ML-r2SCAN meta-GGA predicts that Pt8Zn (space group R-3) has a plasma energy of 5.07 eV. ML-HSE06 hybrid DFT gives Al3In2Ga3Sb4As4 (space group Pmn21) a predicted bandgap of 1.05 eV. ML-r2SCAN on a learned potential's paths gives carbon vacancy diffusion in HfTa3C5 (space group I4/m) (path: the easiest) a diffusion energy barrier of 2.84 eV. ML-r2SCAN meta-GGA gives YTc2O6 (space group P42/mnm) a predicted bandgap of 0.00 eV. ML-r2SCAN meta-GGA gives NdPdSb (space group P63/mmc) a plasma energy of 1.85 eV. ML-r2SCAN meta-GGA predicts that the SrPd2P4 (211) surface (space group I4/mmm) has a CO adsorption energy (r2SCAN) of -0.95 eV. ML-r2SCAN meta-GGA predicts that Ga0.73Sr0.14Ta0.13O1.358N0.134 glass (remark: a learned potential made the glass) has a per-atom formation energy of -2.34 eV per atom. ML-HSE06 hybrid DFT gives the magnesium tetraborate (40-1) surface (space group C2/c) (from the bulk band edges) an ionization energy of 8.94 eV.